# A fitted model's guesses

compound; space group; case; theory; remark; result
Ti3AlN2 MAX phase; -; -; ML-DFT (r2SCAN); -; rigidity modulus 140 GPa
YGaAl2; P4/mmm; (001) surface; ML-BEEF-vdW, on RPBE's structures; -; E_ads of OH (BEEF-vdW) -1.39 eV
AuAgK; Cmcm; -; ML-r²SCAN+rVV10; -; bulk modulus B 35.8 GPa
Sc2SnSb; Cmcm; -; ML-hybrid DFT (HSE06); -; predicted Eg 0.00 eV
V on top of F-terminated diamond (110); -; -; ML-DFT (r2SCAN); -; interfacial energy per unit area (γ_int) -2.83 J/m2
In7GaAs8; F-43m; As on Ga's site, in the growth that favours it most; ML-r²SCAN+rVV10 with HSE06 band edges; further charges may be stable; midgap formation energy 1.03 eV
amorphous Al0.43Ti0.37B0.13Ge0.07O1.72; -; -; ML-DFT (r2SCAN); a learned potential made the glass; zero-frequency dielectric constant 12.9
SnSi2Te4; R-3m; tin vacancy (Va_Sn) diffusion, ion charge: 2, path: the easiest; ML-r²SCAN+rVV10 on a learned potential's paths; -; activation barrier for hopping 1.19 eV
Mg2La on top of 6H-SiC (000-1); -; -; ML-r²SCAN with HSE06 band edges; this method failed a lab check; electron Schottky barrier 1.45 eV
cubic TaN (100)/monoclinic BiVO4 (010) contact; -; -; ML-r²SCAN+rVV10 with HSE06 band edges; this method failed a lab check; electron Schottky barrier 0.27 eV
Ba3Pu4O11; P-1; (001) surface; ML-r²SCAN+rVV10; -; specific surface energy 0.95 J/m2
amorphous SiO2/HfO2 with an oxide layer of 75% La and 25% Cs; -; -; ML-DFT (r2SCAN); "a learned potential made the glass; this method failed a lab check; the HfO2 is largely crystalline"; threshold voltage shift -0.960 V